Estimates, from a fitted model

Columns: ML-estimated Young's modulus [gigapascals]; ML-estimated thermal conductivity [W/(m K)]; ML-estimated indentation hardness [HV]
Fe0.9535Pd0.0295Ni2.007Mn0.009 | 200 114 170
Ti0.1V0.9C [Fm-3m, no. 225] | 460 24.8 3400
Al1.01Co0.495Ni0.4208B0.0742 | 240 42.7 800
TiSr2SiO6 | 300 6.3 1400
Ag0.97Rh0.03Mn2 | 120 27.8 300
NbHo2PrO7 | 190 0.87 900
Sr8Ga7.64Si10Ge28.36 | 80 7.1 450
B2SO6 | 80 10.2 592
SmP12Pd4 | 150 4.96 900
Sc0.5Yb1.5Si2O7 | 190 3.87 1100
Nb2TiC [P63/mmc] | 220 27.6 800
La2Ni2Sc | 44 5.8 280
Ba2GeO4 | 90 2.17 390
W3PdN | 330 20.6 1200
Ti0.4Zr0.6B2 | 539 104 2400
S6Si5 | 41 5.2 300
Sm0.94Ce0.06Fe0.906Ge3 | 130 8.2 490
ordered Ta0.5Nb0.5FeO4 | 210 3.50 900
CaZrO0.08Te2.92 | 51 0.83 190
Ni2AlB2 | 250 33.5 1400
Ga1.9Al0.1O3 | 220 8.0 1400
Nb5.92Co7.08 | 250 9.7 1400
Fe2Sm2BaO7 | 180 3.51 746
Ti0.31Zr0.69C | 410 31.4 2700
BeB2C2 | 370 55 2100
LuN4 | 90 8.8 506
GeCo3S | 170 3.65 615
AlLuB2 | 260 42.7 1400
gamma-brass In4Cu9 | 110 110 390
Rh2DySiC | 220 14.7 767
CeCu2.5Ni2.5 | 130 30.9 517
Cu2Ga0.1Al0.9Se3 | 60 2.12 210